To the reader: each result here is what a machine-learned model estimates the named functional would give, not a calculation or measurement. Some random noise has been added.

For the Cu(001)/ZnO(10-10) (wurtzite structure) interface after the addition of boron at 5.0 atoms per nm² (remark: this method failed a lab check: a work of adhesion's change between two substrates), we find the ML-predicted r²SCAN+rVV10 relaxed separation energy per unit area to be 2.5 J m⁻².
Going by ML-predicted HSE06, the association energy for neutral defects (> 0 is attractive) for a defect pair of substitutional vanadium on the germanium site and nitrogen in an interstitial position in zinc-blende SiGe (F-43m, #216, long-range-ordered alloy) should be 3.3 eV.
Turning to the vacancy-dopant cluster Mg3V in diamond cubic elemental silicon (Fd-3m) after capturing the carbon interstitial (remark: all defects neutral), the ML-predicted HSE06 stepwise interstitial binding energy amounts to 2.9 eV.
The relaxed adhesion energy (work per area to split the interface, minimized over which surface keeps the impurity) that ML-predicted r²SCAN assigns to the Al(001)/TaSi2(0001) (C40 structure) boundary decorated with 4.1e14 atoms/cm² of oxygen (remark: not checked against measurements) is 1.8 J m⁻².
ML-predicted HSE06 sequential binding energy (energy with which the preformed neutral cluster holds one further neutral interstitial) for a single zinc interstitial held at a cluster of two Te substituted next to a vacancy in diamond-cubic germanium: 3.15 eV.
The table lists the ML-predicted r²SCAN interface segregation energy (referenced to the dopant inside the semiconductor, negative if the best interface site attracts it) for Ni3Sn4 on Ge(110) with an interstitial sulfur atom at the interface (remark: an idealized interface) as -2.85 eV.
The energy of segregation (dopant at the optimal interface site minus dopant in the semiconductor) for the Al_i defect at the interface of CaGe2 on Si(111) (remark: an idealized interface), according to ML-predicted r²SCAN, is -0.7 eV.
In the case of a single oxygen interstitial at an interface site in the ZrGe/Si(001) stack (remark: an idealized interface), the bulk-to-interface segregation energy from ML-predicted r²SCAN is -1.0 eV.
The ML-predicted r²SCAN number for the relaxed work of separation (impurity left on the energetically preferred surface) of the Mo(110)/SrO-terminated SrTiO3(001) (cubic perovskite structure) stack with boron at a dose of 6.6e14 cm^-2 between the layers (remark: not checked against measurements) is about 1.61 J m⁻².
Method: ML-predicted r²SCAN; property: work of separation; structure: Cu(001) on Mo2N(001) (anti-anatase structure) with 4.4e14 atoms/cm² of carbon between them (remark: not checked against measurements); value: about 1.88 J m⁻².
In this work, the work of separation (relaxed, with the impurity staying on whichever surface gives the lower energy) for NiAl(110) in contact with YB2(10-11) (aluminium diboride structure) across an interface containing 8.4 nitrogen atoms per square nanometre (remark: not checked against measurements) at the ML-predicted r²SCAN level is 1.49 J m⁻².
The incremental binding energy (separate cluster and interstitial minus the combined complex, all neutral) obtained with ML-predicted HSE06 for sulfur at an interstitial site added to a vacant site bordered by four Ge in substitutional positions in diamond cubic silicon is 4.57 eV.
Modelling one vanadium atom in an interstitial position at the CoSi2 (fluorite type)/Ge(111) interface (remark: an idealized interface) with ML-predicted r²SCAN, one finds that the segregation energy per atom (most stable interface position minus a position inside the semiconductor) is -3.2 eV.
The short answer is that the ML-predicted HSE06 binding energy of the complex (> 0 is attractive) for neutral pair from neutral constituents for interstitial Cu next to interstitial Pt in wurtzite GaN (P63mc) is about 1.4 eV.
ML-predicted r²SCAN | one oxygen atom in an interstitial position at the Zr3Cu4Si2/Si(110) interface (remark: an idealized interface) | dopant segregation energy (positive if the dopant prefers the semiconductor interior to every interface site) | -0.5 eV
